Estimates, from a fitted model

Columns: ML-estimated Young modulus [GPa]; ML-estimated heat of formation [eV per atom]; ML-estimated volume modulus [GPa]; ML-estimated highest Raman-active frequency [cm-1]; ML-estimated Debye temperature [K]
Zr3Si2Ni3P5 | 220, -1.0, 150, 432, 470
PrPt$_{4}$Sb$_{12}$ | 100, -0.51, 100, 190, 214
TaNb$_{0.094}$C$_{0.846}$ | 440, -0.71, 300, 726, 503
Hf0.11Ti0.89 | 120, -0.04, 100, 231, 341
Ga6H13C3N4 | 33, -0.28, 19, 2629, 320
NbVSe | 160, -0.65, 120, 305, 345
Ni$_{0.2}$Cu$_{0.8}$ | 150, 0.00, 150, 265, 361
Nb$_{0.75}$Mn$_{2.25}$ | 210, -0.13, 140, 284, 410
Hf$_{0.4}$Mo$_{0.6}$C (Fm$\bar{3}$m) | 430, -0.54, 290, 689, 602
Ba$_{2}$Ti$_{2}$In$_{2}$Cu$_{2}$O$_{11}$ | 170, -2.5, 130, 752, 424
SnBPt | 140, -0.24, 170, 545, 275
Fe$_{15}$Si$_{26}$ | 300, -0.34, 180, 507, 731
Ta$_{6.4}$Ti$_{1.6}$O$_{0.02}$ | 160, -0.04, 170, 226, 247
Fe$_{3.58}$Ge$_{0.42}$N$_{0.86}$ | 190, -0.10, 170, 604, 394
Hf$_{7}$Nb$_{3}$C$_{7}$N$_{3}$ | 460, -1.3, 260, 679, 571
HoAg₂Ge₂ | 110, -0.40, 90, 275, 271